Estimates, from a fitted model

For each compound: ML-estimated energy gap [eV]; ML-estimated enthalpy of formation from the elements [eV/atom]; ML-estimated bulk modulus K [GPa]
Sn1 Te2 Zn3 (P6₃/mmc), 0.93, -0.30, 38.9
La₅Co₀.₀₁Cu₅.₉₉O₄S₇, 2.18, -2.04, 82
Ba(AlS2)2 (Cccm), 5.06, -1.79, 36.9
K2 Lu3 Na3 S7, 3.26, -1.91, 44.1
GdBr₂.₁H₀.₉, 4.54, -1.81, 29.5
Ba2Na2S3, 3.52, -1.90, 35.4
Br4 Ca1 Rb2, 6.39, -2.21, 15.9
Bi₀.₄₆Sb₁.₅₄Se₂.₆S₀.₄ (Pnma), 1.01, -0.26, 33.4
Bi2 O5 Sc2 Te1, 1.22, -2.29, 86
Mo0.88Sb0.12S2, 1.62, -0.84, 53
Ir1 O6 Sr2 Ti1 (C2/m), 0.66, -2.64, 180
BiSeI0.8Cl0.2, 1.27, -0.41, 24.2
Cs4.8Na1.2AsSe5, 2.08, -1.16, 14.4
Na₀.₁Li₂.₉Cu₂SbO₆, 2.22, -1.67, 102
Ga32 Ir6 S21, 1.92, -0.74, 84
Cu1 Eu1 Lu1 S3, 1.96, -1.90, 60